| formula | theory | remark | formation energy [eV/atom] |
|---|---|---|---|
| glassy Si23N51H26 (density 2.543 g/cm³) | ML-r2SCAN+rVV10 | a learned potential made the glass | -0.87 |
| melt-quenched amorphous Ga₁₆.₂Sn₁₁.₃In₁₀.₂O₆₂.₃ | ML-r2SCAN+rVV10 | a learned potential made the glass | -1.86 |
| melt-quenched amorphous B₀.₃₀₈C₀.₆₉₂:H (48 at.% H, 1.324 g/cc) | ML-r2SCAN+rVV10 | a learned potential made the glass | 0.01 |
| amorphous iron-boron-carbon (80 at.% Fe, 13 at.% B and 7 at.% C) | ML-DFT (r2SCAN) | a learned potential made the glass | 0.11 |
| melt-quenched amorphous germanium-phosphorus-selenium (29 at.% Ge, 39 at.% P and 32 at.% Se) | ML-r2SCAN+rVV10 | a learned potential made the glass | -0.01 |
| melt-quenched amorphous Ta₂₂.₆Sc₈.₄O₆₉ | ML-r2SCAN+rVV10 | a learned potential made the glass | -3.22 |
| amorphous nickel-copper-silicon-phosphorus (40 at.% Ni, 22 at.% Cu, 15 at.% Si and 23 at.% P) | ML-DFT (r2SCAN) | a learned potential made the glass | -0.23 |
| melt-quenched amorphous germanium-tellurium-selenium-sulfur (14 at.% Ge, 12 at.% Te, 56 at.% Se and 18 at.% S) | ML-r2SCAN+rVV10 | a learned potential made the glass | -0.04 |